These calculated values have been blurred a little, so none is exact

2H-moly disulfide, fluorine at the sulfur position paired with a missing molybdenum atom (FS–VMo) / approximate HSE / binding energy (positive if they attract) (F_S(0) + v_Mo(-2) → F_S–v_Mo(-2)) 1.81 eV
wurtzite gallium mononitride (P6₃mc, hexagonal), beryllium at the gallium position paired with manganese at the gallium position (BeGa–MnGa) / approximate HSE / binding energy (positive if they attract) (Be_Ga(-1) + Mn_Ga(-1) → Be_Ga–Mn_Ga(-2)) -0.41 eV
α-aluminum(III) oxide, interstitial hydrogen atom paired with interstitial oxygen (Hᵢ–Oᵢ) / approximate HSE / binding energy (positive if they attract) (Fermi level at mid-gap) 1.3 eV
hexagonal La2O3 (P-3m1), Si on La's site next to Y on La's site / approximate HSE / binding energy (positive if they attract) (between neutral defects) -0.13 eV
monoclinic hafnium(IV) oxide (P2₁/c, monoclinic), carbon at the oxygen position paired with an interstitial copper atom (C_O–Cuᵢ) / approximate HSE (remark: the host may rearrange around C_O–Cu_i(-3); a level of C_O–Cu_i may be missing) / transition level above valence band (-1/-3) 5.53 eV
4H-carborundum (P6₃mc, hexagonal), phosphorus at the carbon position paired with an interstitial fluorine atom (P_C–Fᵢ) / approximate HSE / binding energy (positive if they attract) (Fermi level at the conduction band's bottom) 0.52 eV
hafnium zirconate (HfZrO₄) (Pc, monoclinic), strontium at the hafnium position paired with yttrium at the hafnium position (SrHf–YHf), chemically ordered alloy / approximate HSE (remark: the host may rearrange around Sr_Hf–Y_Hf(+2); the host may rearrange around Sr_Hf(+2)) / binding energy (positive if they attract) (Sr_Hf(+2) + Y_Hf(0) → Sr_Hf–Y_Hf(+2)) 0.12 eV
elemental silicon (Si) (Fd3̄m, cubic), arsenic interstitial migration, diamond-cubic, 1- charge state / approximate r²SCAN / migration barrier (in all three dimensions) 0.71 eV
zinc-blende GaP (F-43m), Si on Ga's site next to interstitial H / approximate HSE / binding energy (positive if they attract) (between neutral defects) 2.35 eV
indium gallium zinc oxide (InGaZnO₄) (P2/m, monoclinic), magnesium at the zinc position paired with a missing indium atom (MgZn–VIn), chemically ordered alloy / approximate HSE (remark: the host may rearrange around Mg_Zn–v_In(0); Mg_Zn–v_In can rearrange into a lower defect; the host may rearrange around v_In(0)) / binding energy (positive if they attract) (Mg_Zn(0) + v_In(0) → Mg_Zn–v_In(0)) -0.43 eV
zirconium(III) nitride (ZrN) (Fm3̄m, cubic), vacancy-mediated molybdenum diffusion on the zirconium sublattice, rock-salt / approximate r²SCAN (remark: The lowest form has the vacancy as far from the guest as the definition allows, so they may repel, and be kept together only by the definition) / migration barrier (in all three dimensions) 3.5 eV
wurtzite zinc monoxide (P6₃mc, hexagonal), sodium at the zinc position paired with a missing zinc atom (NaZn–VZn) / approximate HSE (remark: the host may rearrange around Na_Zn–v_Zn(0); a level of Na_Zn may be missing) / binding energy (positive if they attract) (between neutral defects) 1.68 eV